Rough figures, taken from calculations and perturbed at random

Task: estimate the approximate HSE06 result for a H–S defect pair (H_{i}–S_{O}) in monoclinic hafnium oxide (remark: a level of S_O–H_i may be missing).
Answer: pairing energy (energy cost of separating the pair) for (S_{O}-H_{i})[−] from S_{O}[0] + H_{i}[−] 0.46 eV

Q: What does approximate HSE06 give for Al on Zr's site next to Mg on Zr's site in monoclinic ZrO2 in P21/c (remark: the host may rearrange around Al_Zr–Mg_Zr(+2); the host may rearrange around Al_Zr(+1); the host may rearrange around Mg_Zr(+1))?
A: The pairing energy (energy cost of separating the pair) for (Al_{Zr}-Mg_{Zr})[2+] from Al_{Zr}[+] + Mg_{Zr}[+] is 0.8 eV.

Q: What does approximate HSE06 give for Na on Zn's site next to a vacancy of O in wurtzite ZnO in P63mc (remark: a level of Na_Zn may be missing)?
A: The pairing energy (energy cost of separating the pair) for neutral defects is 2.23 eV.

Task: estimate the approximate HSE06 result for a Zn–S defect pair (Zn_{Ga}–S_{As}) in CuAu-I ordered In0.5Ga0.5As (an ordered alloy).
Answer: pairing energy (energy cost of separating the pair) for Fermi level at the valence band maximum 0.43 eV

Task: estimate the approximate HSE06 result for Mg on Si's site next to N on O's site in alpha-quartz SiO2 in P3221 (remark: Mg_Si–N_O can rearrange into a lower defect; the host may rearrange around Mg_Si(0)).
Answer: pairing energy (energy cost of separating the pair) for (Mg_{Si}-N_{O})[0] from Mg_{Si}[0] + N_{O}[0] 3.03 eV

Q: What does approximate HSE06 give for N on S's site next to N on S's site in 2H-WS2 in P63/mmc?
A: The pairing energy (energy cost of separating the pair) for (N_{S}-N_{S})[0] from N_{S}[0] + N_{S}[0] is 0.34 eV.

Task: estimate the approximate HSE06 result for a vacancy–Na defect pair (V_{Sr}–Na_{Sr}) in tetragonal strontium titanate (remark: sensitive to the host's soft mode; the perfect host can distort, which the reference lacks).
Answer: pairing energy (energy cost of separating the pair) for Fermi level at the conduction band minimum 0.08 eV

Q: What does approximate HSE06 give for a Ti–Sc defect pair (Ti_{Si}–Sc_{Si}) in 4H-silicon carbide?
A: The pairing energy (energy cost of separating the pair) for neutral defects is 0.03 eV.

Task: estimate the approximate HSE06 result for Ga on Si's site next to In on Si's site in diamond cubic Si in Fd-3m.
Answer: pairing energy (energy cost of separating the pair) for (Ga_{Si}-In_{Si})[−] from Ga_{Si}[−] + In_{Si}[0] 0.01 eV

Q: What does approximate HSE06 give for a N–Cl defect pair (N_{Se}–Cl_{Se}) in zinc-blende ZnSe?
A: The pairing energy (energy cost of separating the pair) for neutral defects is 3.36 eV.

Q: What does approximate HSE06 give for a Hf–Ca defect pair (Hf_{Al}–Ca_{La}) in rhombohedral perovskite lanthanum aluminate?
A: The pairing energy (energy cost of separating the pair) for (Ca_{La}-Hf_{Al})[0] from Ca_{La}[−] + Hf_{Al}[+] is 0.54 eV.

Q: What does approximate HSE06 give for a H–vacancy defect pair (H_{i}–V_{Ge}) in argutite (germanium dioxide) (remark: v_Ge–H_i can rearrange into a lower defect; v_Ge can rearrange into a lower defect)?
A: The pairing energy (energy cost of separating the pair) for (V_{Ge}-H_{i})[2−] from V_{Ge}[3−] + H_{i}[+] is 2.83 eV.

Task: estimate the approximate HSE06 result for a vacancy–O defect pair (V_{B}–O_{N}) in hexagonal boron nitride (remark: v_B can rearrange into a lower defect).
Answer: pairing energy (energy cost of separating the pair) for (O_{N}-V_{B})[0] from O_{N}[+] + V_{B}[−] 3.33 eV

Q: What does approximate HSE06 give for an O–O defect pair (O_{Se}–O_{Se}) in 2H-tungsten diselenide?
A: The pairing energy (energy cost of separating the pair) for (O_{Se}-O_{Se})[0] from O_{Se}[0] + O_{Se}[0] is 0.43 eV.

Task: estimate the approximate HSE06 result for a Ca–C defect pair (Ca_{Al}–C_{Al}) in sapphire (alumina).
Answer: pairing energy (energy cost of separating the pair) for neutral defects 4.91 eV

Task: estimate the approximate HSE06 result for a C–C defect pair (C_{O}–C_{O}) in bixbyite indium oxide in Ia-3 (remark: a level of C_O–C_O may be missing).
Answer: pairing energy (energy cost of separating the pair) for neutral defects 5.03 eV

Q: What does approximate HSE06 give for N on O's site next to Na on Mg's site in MgO in Fm-3m?
A: The pairing energy (energy cost of separating the pair) for (N_{O}-Na_{Mg})[0] from N_{O}[+] + Na_{Mg}[−] is 0.96 eV.

Q: What does approximate HSE06 give for a P–Cd defect pair (P_{In}–Cd_{In}) in zinc-blende indium phosphide?
A: The pairing energy (energy cost of separating the pair) for (Cd_{In}-P_{In})[+] from Cd_{In}[−] + P_{In}[2+] is 0.32 eV.

Q: What does approximate HSE06 give for a vacancy–Sb defect pair (V_{Sn}–Sb_{Sn}) in tetragonal rutile tin dioxide (remark: Sb_Sn–v_Sn(+1) can rearrange into a lower defect; the host may rearrange around Sb_Sn–v_Sn(+1); Sb_Sn–v_Sn can rearrange into a lower defect; v_Sn(0) can rearrange into a lower defect; the host may rearrange around v_Sn(0); v_Sn can rearrange into a lower defect)?
A: The pairing energy (energy cost of separating the pair) for (Sb_{Sn}-V_{Sn})[+] from Sb_{Sn}[+] + V_{Sn}[0] is 0.56 eV.

Q: What does approximate HSE06 give for a N–F defect pair (N_{O}–F_{O}) in beta-gallium oxide in C2/m?
A: The pairing energy (energy cost of separating the pair) for (F_{O}-N_{O})[2+] from F_{O}[+] + N_{O}[+] is 0.26 eV.

Q: What does approximate HSE06 give for a vacancy–Sr defect pair (V_{O}–Sr_{Hf}) in monoclinic ordered Hf0.5Zr0.5O2 in Pc (an ordered alloy)?
A: The pairing energy (energy cost of separating the pair) for (Sr_{Hf}-V_{O})[−] from Sr_{Hf}[2−] + V_{O}[+] is 1.26 eV.

Task: estimate the approximate HSE06 result for a F–F defect pair (F_{O}–F_{O}) in tetragonal zirconium silicate in I41/amd (remark: F_O–F_O(0) has rearranged away from the named sites; the host may rearrange around F_O–F_O(0)).
Answer: pairing energy (energy cost of separating the pair) for neutral defects 2.13 eV

Task: estimate the approximate HSE06 result for Cd on Ga's site next to N on P's site in zinc-blende GaP in F-43m.
Answer: pairing energy (energy cost of separating the pair) for neutral defects 0.62 eV

Task: estimate the approximate HSE06 result for a Si–C defect pair (Si_{N}–C_{N}) in β-silicon nitride.
Answer: pairing energy (energy cost of separating the pair) for (C_{N}-Si_{N})[2−] from C_{N}[−] + Si_{N}[−] -0.63 eV

Task: estimate the approximate HSE06 result for a Si–N defect pair (Si_{Ga}–N_{As}) in zinc-blende gallium arsenide in F-43m.
Answer: pairing energy (energy cost of separating the pair) for neutral defects 0.08 eV

Q: What does approximate HSE06 give for a Si–Si defect pair (Si_{Sc}–Si_{Sc}) in cubic scandium oxide in Ia-3?
A: The pairing energy (energy cost of separating the pair) for neutral defects is 1.25 eV.

Task: estimate the approximate HSE06 result for a F–C defect pair (F_{i}–C_{Ga}) in α-gallium nitride (remark: C_Ga–F_i can rearrange into a lower defect; F_i can rearrange into a lower defect).
Answer: pairing energy (energy cost of separating the pair) for (C_{Ga}-F_{i})[+] from C_{Ga}[+] + F_{i}[0] 1.88 eV

Task: estimate the approximate HSE06 result for a vacancy–O defect pair (V_{F}–O_{F}) in cubic calcium fluoride.
Answer: pairing energy (energy cost of separating the pair) for Fermi level in the middle of the gap 0.8 eV